Properties predicted by machine learning:

Zn2PdRh3Si4 (I41/a, No. 88) | ML-r2SCAN meta-GGA | visible light transmittance of a 10 nm film: 28 %
La8ZnAl2 (Immm) | ML-r2SCAN meta-GGA | visible light transmittance of a 10 nm film: 19 %
SrMgZn2 (Fm-3m, No. 225) | ML-r2SCAN meta-GGA | visible light transmittance of a 10 nm film: 37 %
CuSbSe2 (copper antimony diselenide) (Cm, No. 8) | ML-r2SCAN+rVV10 | visible light transmittance of a 10 nm film: 35 %
MgRhPdSb (F-43m, No. 216) | ML-r2SCAN meta-GGA | visible light transmittance of a 10 nm film: 41 %
Ti4C2GaAs (Pmma, No. 51) | ML-r2SCAN meta-GGA | visible light transmittance of a 10 nm film: 26 %
CaMnB4 (Cmmm, No. 65) | ML-r2SCAN meta-GGA | visible light transmittance of a 10 nm film: 26 %
BaMg2Au3 (P6/mmm, No. 191) | ML-r2SCAN meta-GGA | visible light transmittance of a 10 nm film: 41 %
SrLa2Sn6 (P6/mmm) | ML-r2SCAN meta-GGA | visible light transmittance of a 10 nm film: 25 %
La6Zr3Cu8Si12Te4 (I4mm, No. 107) | ML-r2SCAN meta-GGA | visible light transmittance of a 10 nm film: 26 %
Ag3Zn7Mn2 (P2/m, No. 10) | ML-r2SCAN meta-GGA | visible light transmittance of a 10 nm film: 18 %
LaRuZn2 (P21/m, No. 11) | ML-r2SCAN meta-GGA | visible light transmittance of a 10 nm film: 21 %
Sr3Mg4Mn4 (Immm) | ML-r2SCAN meta-GGA | visible light transmittance of a 10 nm film: 35 %
Ca2IrMg2 (Fm-3m) | ML-r2SCAN meta-GGA | visible light transmittance of a 10 nm film: 37 %
ScFe2Co7B9Ru2 (Pca21, No. 29) | ML-r2SCAN meta-GGA | visible light transmittance of a 10 nm film: 20 %
Ba2Se (P4/nmm, No. 129) | ML-r2SCAN+rVV10 | visible light transmittance of a 10 nm film: 73 %